Output of a DFT surrogate:

1. K2Fe3(HPO3)4 in R-3m: ML-r²SCAN+U zero-point energy (ZPE) 109 meV atom⁻¹